* Ca₃Ta₃ReN₈ (C2/m): ML-HSE predicted E_gap 0.00 eV
* TaTc₂Te₅I (Pmmn): ML-HSE predicted E_gap 0.91 eV
* K₇Zn₄InSe₈ (Pm): ML-HSE predicted E_gap 2.43 eV
* Ca₂Sn₃O₈ (C2/m): ML-DD-RSH-CAM with spin-orbit coupling predicted E_gap 6.02 eV
* CuAlTiSb₄ (Imma): ML-HSE predicted E_gap 0.00 eV
* K₂MgSn₂S₆ (C2/m): ML-HSE predicted E_gap 2.71 eV
* Sc₁₅Be₁₄InC₁₄S₁₀ (P4̄m2): ML-GW (G0W0@r2SCAN) predicted E_gap 0.91 eV
* Y₃MnInS₇ (P6₃): ML-DD-r2SCANH with spin-orbit coupling predicted E_gap 2.94 eV
* SrTi10O15 (P-1): ML-HSE predicted E_gap 1.03 eV
* LaMgAuP2 (P3m1): ML-HSE predicted E_gap 0.88 eV
* Ga₃Si₃Se₈S₈ (P1̄): ML-HSE predicted E_gap 1.52 eV
* C₁₂H₁₆O₂ (P2₁/c): ML-HSE predicted E_gap 4.97 eV